Properties predicted by machine learning (not simulated directly).

[ML-r²SCAN] non-crystalline La0.47Hf0.44Si0.09O1.76 (remark: a learned potential made the glass): εs = 21
[ML-GGA-PBEsol] Cr5B16W15 (Pmmn): bulk modulus = 349 GPa